Surrogate-model predictions.

cubic BaO(100)/cubic SrS(100) interface by ML-r2SCAN+rVV10 with HSE06 band edges => conduction band offset (BaO relative to SrS) -0.35 eV
cubic KMnF3(110)/paraelectric BaAl2O4(0001) interface by ML-r2SCAN+rVV10 with HSE06 band edges => conduction band offset (KMnF3 relative to BaAl2O4) 0.80 eV
F-43m YPtSb(110) on P63/mmc InSe(0001) by ML-r2SCAN+rVV10 with HSE06 band edges => conduction band offset (YPtSb relative to InSe) 0.93 eV
trigonal Tm2O2S(01-11)/pyroxene-type BiGaO3(100) interface by ML-r2SCAN+rVV10 with HSE06 band edges (remark: 4f levels left out) => conduction band offset (Tm2O2S relative to BiGaO3) 2.00 eV
Fm-3m CeO2(111) on P6322 BaAl2O4(0001) by ML-r2SCAN+rVV10 with HSE06 band edges => conduction band offset (CeO2 relative to BaAl2O4) -2.08 eV
hexagonal WSe2(0001)/tetragonal NdOBr(001) interface by ML-r2SCAN+rVV10 with HSE06 band edges (remark: 4f levels left out) => conduction band offset (WSe2 relative to NdOBr) -1.32 eV
trigonal Ge2Sb2Te5(0001)/X1-La2SiO5(100) interface by ML-r2SCAN+rVV10 with HSE06 band edges => conduction band offset (Ge2Sb2Te5 relative to La2SiO5) -4.05 eV
α-Mg3Sb2(0001)/cubic C(110) interface by ML-r2SCAN+rVV10 with HSE06 band edges => conduction band offset (Mg3Sb2 relative to C) -3.69 eV